Machine-learning estimates, not calculations

Pna21 BeSiN2(010) on P63/mmc K3P(0001) was studied in ML-predicted r²SCAN+rVV10, where its work of separation equals 0.69 J/m².

Within ML-predicted r²SCAN+rVV10, orthorhombic MoO3(100) with a tetragonal LaOF(100) overlayer is found to have a work of separation of 0.51 J/m².

orthorhombic SrHfO3(101) with a face-centered cubic Al(110) overlayer was studied in ML-predicted r²SCAN+rVV10 (remark: this method failed a lab check: work of separation), where its work of separation equals 1.63 J/m².

Within ML-predicted r²SCAN+rVV10, Pnma MoO3(100) on I4/mmm Dy2O2Te(102) is found to have a work of separation of 0.9 J/m².